Task: estimate the ML-HSE06 with spin-orbit coupling where it matters, over all directions result for NaInO₃ in Pna2₁, no. 33.
Answer: electron effective mass 0.5 m0